Rough figures, taken from calculations and perturbed at random.

Property: lowest energy found relative to the nearest pair (charge -2, 3.84 Å apart); system: C on O's site next to Ti on Hf's site in monoclinic HfO2 (P21/c); approximate r2SCAN value: about 0.7 eV.
Note on Hf on Al's site next to Ti on Al's site in wurtzite AlN (P63mc): lowest energy found relative to the nearest pair (charge +2, 4.37 Å apart) with approximate r2SCAN is -0.21 eV.
Modelling N on S's site next to Re on Mo's site in 2H-MoS2 (P63/mmc) with approximate r2SCAN, one finds that the lowest energy found relative to the nearest pair (charge 0, 5.08 Å apart) is 0.30 eV.
The short answer is that the approximate r2SCAN lowest energy found relative to the nearest pair (charge -4, 4.43 Å apart) for a pair made of a C substitutional on O and a Mg substitutional on Hf in HfZrO4 (Pc, modeled as an ordered alloy) is -0.70 eV.
For the lowest energy found relative to the nearest pair (charge -2, 4.54 Å apart) of a pair made of an In substitutional on Hf and an In substitutional on Hf in monoclinic HfO2, approximate r2SCAN yields about 0.0 eV.
For a system consisting of a pair made of an Al substitutional on Hf and a F substitutional on O in o-HfO2 (Pca2_1), the approximate r2SCAN lowest energy found relative to the nearest pair (charge 0, 4.8 Å apart) is 0.44 eV.
The lowest energy found relative to the nearest pair (charge 0, 3.56 Å apart) that approximate r2SCAN assigns to a pair made of an Al substitutional on Ti and a F substitutional on O in rutile (TiO2) (remark: sensitive to the host's soft mode) is 0.22 eV.
The lowest energy found relative to the nearest pair (charge 0, 2.99 Å apart) for a pair made of a C substitutional on B and a C substitutional on N in BN (F-43m), according to approximate r2SCAN, is 1.40 eV.
The table lists the approximate r2SCAN lowest energy found relative to the nearest pair (charge -1, 4.52 Å apart) for a pair made of a C substitutional on O and a Nb substitutional on Zr in monoclinic ZrO2 as 0.85 eV.
System: a pair made of a Hf substitutional on Si and a N substitutional on O in α-quartz SiO2; functional: approximate r2SCAN; lowest energy found relative to the nearest pair (charge -1, 3.53 Å apart): -0.73 eV.
As for Sb on Ge's site next to Si on Ge's site in diamond-cubic Ge (Fd-3m), the lowest energy found relative to the nearest pair (charge +1, 5.68 Å apart) with approximate r2SCAN comes out at about 0.1 eV.
The approximate r2SCAN result for the lowest energy found relative to the nearest pair (charge +1, 3.73 Å apart) of a pair made of an As substitutional on N and a Sn substitutional on Ga in GaN is about -0.5 eV.
This section concerns a pair made of a Mg substitutional on Si and a Si-on-C antisite defect in 4H-SiC (P6_3mc), whose lowest energy found relative to the nearest pair (charge -2, 3.61 Å apart) in approximate r2SCAN is -0.45 eV.
The approximate r2SCAN prediction for the lowest energy found relative to the nearest pair (charge 0, 5.67 Å apart) of C on As's site next to S on As's site in zinc-blende GaAs (F-43m) is about -0.2 eV.
The approximate r2SCAN data give the lowest energy found relative to the nearest pair (charge -1, 3.88 Å apart) for a pair made of a C substitutional on O and a Nb substitutional on Zr in baddeleyite (ZrO2) as 0.8 eV.
The lowest energy found relative to the nearest pair (charge -1, 4.47 Å apart) obtained with approximate r2SCAN for a pair made of a Cl substitutional on S and a Zn-site vacancy in zinc blende ZnS (F-43m) is 0.75 eV.
